Estimates, from a fitted model

Columns: ML-estimated Debye temperature Θ_D [kelvin]; ML-estimated highest optical phonon frequency [cm⁻¹]; ML-estimated formation energy [eV/atom]; ML-estimated heat conductivity [W/(m K)]
Al₁.₀₁Co₀.₄₉₅Ni₀.₄₈₅₁Cr₀.₀₀₉₉ = 530 372 -0.59 38.0
V1.431Nb3.339Te4 = 240 278 -0.49 2.27
AgSn₀.₃Sb₀.₇Se₂ = 180 195 -0.26 0.356
Zn₆S₁₆As₇ = 240 408 -0.46 1.65
K₄Pr₃CdAs₅ = 220 215 -0.99 1.11
SrCu₂GeTe₄ = 200 225 -0.56 1.07
CaLaNiO₄ = 430 646 -2.73 2.57
BaCa₂As₂ = 250 206 -1.35 3.05
La₃Pd₄P₄ = 280 304 -1.21 10.2
Fe₄Pr₃Pb₄ = 190 199 -0.29 4.47
LiAl2Si = 570 372 -0.19 10.8
NiFe₂As₂ = 310 305 -0.23 6.5
Ba₆Nb₂HN₆ = 240 1231 -1.00 1.45
Pd₀.₇Ru₀.₃O₂ = 430 686 -0.63 13.2
RhCo₂Si₂ = 470 440 -0.56 17.1
Cu₂ZnSn₀.₇Ge₀.₃Se₄ = 250 254 -0.47 2.83
LaAs2Ir2 = 260 254 -0.86 9.9
PrCo₄Al₁₂ = 530 413 -0.44 15.2
ZnBr = 160 271 -0.95 3.25
EuTe₃ = 160 175 -0.98 11.9
Y0.7Cd0.3 = 230 158 -0.26 8.6
Gd₃ONSe₂ = 260 529 -2.51 2.11
Pd3Pt = 270 217 -0.03 66
ZnFe₂O₃ = 460 495 -1.57 4.67
LuMg₂Cd₅ = 230 217 -0.22 39.9
GaLaTeSO [P4/nmm] = 230 624 -2.04 1.69
Ca₂.₇₆Sr₀.₂₄Fe₂Si₃O₁₂ = 700 960 -2.98 7.0
Tl3RhS3 = 150 350 -0.41 0.84
Ba₀.₂₃Sr₀.₇₇Pb₃ = 130 131 -0.43 14.1
Tb₀.₀₀₈₅La₀.₁₆₁₅Co₄Yb₁₁.₆₄ = 140 171 -0.14 1.12
Ag0.88Ge0.12 = 210 160 0.02 60
ZrAs₁.₁₉Sb₀.₂₁Se₀.₅ = 340 261 -1.11 3.05